ML estimates for real and hypothetical materials (not simulated directly)

| Crystal | Space group | Theory | Result |
|---|---|---|---|
| Ga2P2Sn | P6_3/mmc | ML-r²SCAN | Im ε_inter at ħω = 0.75 eV 4.6 |
| BiSe2 | Cmcm | ML-r2SCAN+rVV10 | E_coh per atom 2.9 eV per atom |